Estimated by a model fitted to DFT

hcp Lu(10-10)/bcc V(110) interface / surrogate r2SCAN+rVV10 / work of separation: 3.58 J/m^2
fcc Co(100)/orthorhombic PtSi(101) interface / surrogate r2SCAN+rVV10 / work of separation: 3.74 J/m^2
Mo(110) in contact with TiSi<sub>2</sub>(010) (C49 type) / surrogate r2SCAN+rVV10 (remark: this method has passed no lab check, and failed one on pairs that react) / work of separation: 4.37 J/m^2
orthorhombic PbO(100)/orthorhombic LaFeO<sub>3</sub>(110) interface / surrogate r2SCAN+rVV10 / work of separation: 0.59 J/m^2